Surrogate-model predictions

Task: estimate the ML-predicted HSE06 result for Ga-site Sr complexed with Ga-site Ti (SrGa–TiGa) in wurtzite GaN (P6_3mc, #186) (remark: shallow levels aren't counted).
Answer: E(0/+1) - E_VBM 0.31 eV

Q: What does ML-estimated HSE06 give for O-site Si complexed with the Co interstitial (Si_O–Co_i) in ferroelectric orthorhombic HfO2?
A: The Eb (positive = bound) for Si_O^{••••••} + Co_i^{••} -> (Si_O-Co_i)^{••••••••} is -1.65 eV.

Task: estimate the ML-estimated HSE06 result for the K interstitial complexed with interstitial Si (K_i–Si_i) in alpha-quartz SiO2 (P3_221, #154).
Answer: Eb (positive = bound) for K_i^{•} + Si_i′ -> (K_i-Si_i)^{×} 2.08 eV

Task: estimate the ML-estimated HSE06 result for Ga-site Ti complexed with the F interstitial (Ti_Ga–F_i) in β-Ga2O3 (remark: shallow levels aren't counted).
Answer: E(-1/0) - E_VBM 4.05 eV

Q: What does ML-HSE06 give for Zr-site Ag complexed with Zr-site Zn (AgZr–ZnZr) in baddeleyite (ZrO2) (remark: shallow levels aren't counted)?
A: The E(-4/-3) - E_VBM is 2.3 eV.

Q: What does estimated HSE06 give for Al-site W complexed with interstitial O (W_Al–O_i) in alpha-Al2O3 (R-3c, #167)?
A: The Eb (positive = bound) for EF at midgap is 2.1 eV.

Q: What does ML-r²SCAN give for Ta_i diffusion in bulk 2H-MoS2 (q=+1)?
A: The migration barrier is 1.47 eV.

Task: estimate the estimated HSE06 result for substitutional C complexed with substitutional P (CSi–PSi) in c-Si.
Answer: Eb (positive = bound) for C_Si^{×} + P_Si^{•} -> (C_Si-P_Si)^{•} -0.57 eV

Task: estimate the surrogate HSE06 result for Hf-site Na complexed with Si-site W (NaHf–WSi) in hafnon (HfSiO4) (remark: shallow levels aren't counted).
Answer: E_CBM - E(+1/+2) 7.14 eV

Task: estimate the estimated HSE06 result for Y-site Zn complexed with the Cu interstitial (Zn_Y–Cu_i) in cubic Y2O3 (remark: shallow levels aren't counted).
Answer: E(+2/+3) - E_VBM 0.18 eV

Q: What does ML-estimated HSE06 give for Al-site Hf complexed with Al-site K (HfAl–KAl) in 2H-AlN (remark: shallow levels aren't counted)?
A: The E_CBM - E(0/+1) is 4.33 eV.

Q: What does ML-estimated HSE06 give for Ca-site Mg complexed with Ca-site Mo (MgCa–MoCa) in CaF2 (Fm-3m, #225) (remark: shallow levels aren't counted)?
A: The E(0/+1) - E_VBM is 6.16 eV.